Estimates, from a fitted model

compound | ML-estimated C_12 [GPa]
HoFe₂B₂C: 124
Zn2Ge: 46.7
Sr₂PtS₄: 33.2
PbCd₀.₇₂As₀.₂₈O₃: 57
Al3InP4: 61
ZrCl6: 6.1
Gd₃V₁₄Sn₂: 68
Zn₂N: 79
CrH₃: 27.0
ZrPd12: 137
rhombohedral Cr₀.₅Ga₁.₅Se₃ (R3̄c): 22.8
Re₀.₇₅Al₀.₂₅B₂: 163
P3.3Ga0.7: 36.7
NaPXeF8: 8.5
trigonal Sr₀.₀₂Ca₀.₉₈H₂O₂ (P3̄m1): 31.1
TbNi₂O₂P: 106
Cs₂SBr₆: 9.7
Nb₀.₇₃Mo₀.₂₇: 144
Ce2MnInNi2: 49.9
Ba₃PbF₁₀: 33.8
FeCoRh: 161
Ti₀.₂₅V₀.₇₅: 111
cubic Mg₀.₂₅V₀.₇₅PbO₃ (Pm3̄m): 51
Ta0.4W0.6: 189